Values estimated by a neural network for materials that may not exist (not first-principles results):

ML-r2SCAN+rVV10 run on BeSiAsP (space group Pmm2) (remark: without LO-TO splitting) finished: highest phonon wavenumber at q = 0 (without LO–TO splitting) = 605 cm⁻¹
an ML model of a dielectric-dependent hybrid + spin-orbit coupling run on Bi₀.₅La₀.₅ScO₃–YInO₃ heterointerface on SrHfO₃(001) (remark: this method failed a lab check) finished: band offset VBM(La₀.₅Bi₀.₅ScO₃) − VBM(YInO₃) = 0.53 eV
ML-DFT-r2SCAN run on amorphous Pb35P23Te30S12 (remark: a learned potential made the glass) finished: total dielectric constant (electronic + ionic) = 31.7
ML-DFT-r2SCAN run on SrTcH9 (space group P2/m) finished: formation energy = -0.29 eV/atom
an ML model of a dielectric-dependent hybrid + spin-orbit coupling run on AgNbO3/KTaO3 on La0.5Bi0.5AlO3(001) (remark: this method failed a lab check) finished: band offset VBM(AgNbO₃) − VBM(KTaO₃) = 1.27 eV
ML-r2SCAN+rVV10 run on trigonal As1 Pd12 Sb5 Zn2 (space group P-3m1) finished: predicted energy band gap = 0.00 eV
ML-DFT-r2SCAN run on LaNiGe2 (space group Cmcm), (011) surface finished: surface energy σ = 1.16 J m⁻²
ML-DFT-r2SCAN run on orthorhombic Ga2 Mo1 O6(100) slab (space group Pbcn), from the bulk band edges finished: VBM depth below vacuum = 8.38 eV